Estimates for ideal, clean interfaces

Task: estimate the ML-predicted r²SCAN+rVV10 result for CrSi2-type TaGe2(0001) with an orthorhombic V6Si5(110) overlayer.
Answer: separation work 3.49 J/m^2

Q: What does ML-predicted r²SCAN+rVV10 give for C2/c Cu6Sn5(100) on Pm-3m KTaO3(110) (remark: this method failed a lab check: work of separation)?
A: The separation work is 0.81 J/m^2.

Task: estimate the ML-predicted r²SCAN+rVV10 result for I4/mmm Ba2PbO4(112) on Cmce LaOS(110).
Answer: separation work 1.77 J/m^2

Q: What does ML-predicted r²SCAN+rVV10 give for tetragonal Nb4O5(100) with a hexagonal Cd(0001) overlayer?
A: The separation work is 1.98 J/m^2.

Task: estimate the ML-predicted r²SCAN+rVV10 result for rhombohedral RbLuS2(10-14) with an orthorhombic InOF(011) overlayer.
Answer: separation work 0.79 J/m^2

Q: What does ML-predicted r²SCAN+rVV10 give for Fm-3m K2PdCl6(111) on Pnma TaVO5(010)?
A: The separation work is 0.19 J/m^2.

Task: estimate the ML-predicted r²SCAN+rVV10 result for hexagonal SrCuAs(0001) with a cubic AuZn(100) overlayer (remark: this method failed a lab check: work of separation).
Answer: separation work 1.17 J/m^2

Q: What does ML-predicted r²SCAN+rVV10 give for hexagonal Ta4AlC3(0001) with a face-centered cubic Pt(111) overlayer?
A: The separation work is 5.91 J/m^2.